Estimated by a model fitted to DFT

formula & symmetry & case & theory & remark & result \\
\hline
ZnTe & F-43m & interstitially diffusing Au carrying total charge -1, zinc-blende & estimated r2SCAN & - & migration energy 0.76 eV \\
zinc-blende GaSb & - & 1NN complex of Nb occupying one Ga site with substitutional As on the Ga site & ML-HSE06 & shallow levels aren't counted & thermodynamic +1/0 level above the valence band 0.38 eV \\
C & Fd-3m & Ag_C-V_C complex & surrogate HSE06 & - & energy lowering upon pairing, Ag_C(-1) + v_C(0) → Ag_C–v_C(-1) 9.58 eV \\
HfO2 & P21/c & 0 state of interstitially diffusing W, monoclinic & surrogate HSE06 & - & migration barrier 2.92 eV \\